Estimates from a network trained on simulations for materials that may not exist (not first-principles results)

When the a-SiO$_2$/a-HfO$_2$ interface with Cs–Ca oxide interlayer (cation ratio 75:25) is calculated with ML-r2SCAN meta-GGA (remark: a learned potential made the glass; this method failed a lab check; the HfO2 is largely crystalline), the V$_t$ shift is -1.98 V.
When Al$_{0.67}$B$_{0.17}$Si$_{0.16}$O$_x$N$_y$ glass (N/(N+O) = 0.05) is calculated with ML-r2SCAN+rVV10 (remark: a learned potential made the glass), the Young's modulus of elasticity is 123 GPa.
We ran ML-r2SCAN meta-GGA on La2Y2MgZrAl2 (space group P21) and found that its estimated band-gap energy is 0.0 eV.
When LaPdAu (space group P2$_1$/m, monoclinic) is calculated with ML-r2SCAN meta-GGA, the bulk modulus B$_0$ is 87 GPa.
We ran ML-r2SCAN meta-GGA on Co$_{20}$Ni$_3$B$_6$ (space group Fm$\bar{3}$m, cubic) and found that its formation energy per atom is -0.1 eV per atom.
We ran ML-r2SCAN+rVV10 on Cs$_2$AuFe$_2$In$_4$ (space group I4/mmm, tetragonal) and found that its shear modulus is 13 GPa.
When Au$_2$RuO$_5$ (space group Pmma, orthorhombic) is calculated with ML-r2SCAN meta-GGA, the bulk modulus B$_0$ is 73 GPa.
When AlRuIn$_3$ (space group P2$_1$/c, monoclinic) is calculated with ML-r2SCAN meta-GGA, the estimated band-gap energy is 0.0 eV.
When the Pd$_5$B$_2$/GaN (10$\bar{1}$0) metal-semiconductor junction is calculated with ML-r2SCAN meta-GGA, the interfacial energy γ is 1.3 J m⁻².
When amorphous Sb89Al11 oxynitride with 18% N is calculated with ML-r2SCAN with HSE06's shift (remark: a learned potential made the glass; this method failed a lab check), the estimated Tauc gap energy E$_T$ is 3.2 eV.
When KBa$_3$ (space group I4/m, tetragonal) is calculated with ML-r2SCAN meta-GGA, the bulk modulus B$_0$ is 8 GPa.
When HfPd9Al2 (space group P4/mmm) is calculated with ML-r2SCAN meta-GGA, the shear modulus is 64 GPa.
When RbAlSb$_4$W$_2$O$_{18}$ (space group Fm$\bar{3}$m, cubic) is calculated with ML-r2SCAN meta-GGA, the hole effective mass m$_h$* is 2.9 mₑ.
We ran ML-r2SCAN meta-GGA on the (210) surface plane of TaIrNi (space group Pnma, orthorhombic) and found that its E$_{vac}$ − E$_F$ is 4.8 eV.
We ran ML-r2SCAN+rVV10 on SiO$_2$-HfO$_2$-SrO glass (31 mol% HfO$_2$ and 26 mol% SrO, balance SiO$_2$) (remark: a learned potential made the glass) and found that its Young's modulus of elasticity is 79 GPa.
When CuHgBO$_3$ (space group P6$_3$, hexagonal) is calculated with ML-HSE06 hybrid DFT, the high-frequency dielectric constant ε$_∞$ is 4.1.
We ran ML-r2SCAN meta-GGA on Ca$_2$Au$_4$InAl$_3$ (space group P$\bar{4}$m2, tetragonal) and found that its shear modulus is 24 GPa.
When CoTaTe4 (space group P2/c) is calculated with ML-G0W0 with spin-orbit coupling, the estimated band-gap energy is 0.2 eV.
When Y$_2$Zr$_2$Al$_3$W$_3$ (space group Cc, monoclinic) is calculated with ML-r2SCAN, quasi-harmonic to first order, the r²SCAN orientation-averaged coefficient of linear thermal expansion at room temperature is 7 ppm/K.
We ran ML-r2SCAN meta-GGA on the (112) surface of CaSO4 (space group Cmcm) and found that its ionisation energy is 7.6 eV.
When barium hexathiodiphosphate(IV) (space group P$\bar{1}$, triclinic) is calculated with ML-r2SCAN+rVV10, the hole effective mass m$_h$* is 1.8 mₑ.
We ran ML-r2SCAN with HSE06 band edges on interstitial H (H$_\text{i}$) in CaCu$_2$S$_2$ (space group P$\bar{3}$m1, trigonal) (remark: further charges may be stable) and found that its trap level E$_t$ − E$_v$ (0/+1) is 0.9 eV.
When Gd$_3$SbO$_3$ (space group C2/m, monoclinic) is calculated with ML-r2SCAN meta-GGA, the hole effective mass m$_h$* is 0.3 mₑ.
We ran ML-r2SCAN+rVV10 on WSi$_2$B$_2$ (space group Aea2, orthorhombic) and found that its shear modulus is 164 GPa.